# Estimates from a network trained on simulations (not first-principles results)

Within ML-r2SCAN+rVV10 shifted to the HSE06 gap, Y3AlTe6 [Cmc21] is found to have an efficiency of an ideal solar cell 0.5 μm thick by direct absorption of 20 %. Mn6CoIr [C2] was studied in ML-r2SCAN meta-GGA, where its log moment slope with log volume equals 0.8. Mg3FeRhO6 [R-3c] was studied in ML-r2SCAN+U and HSE06, where its ionic permittivity equals 9. Within ML-r2SCAN+rVV10, a P213 CoSi(110)/Fm-3m Au(111) stack is found to have a contact potential of -0.1 eV.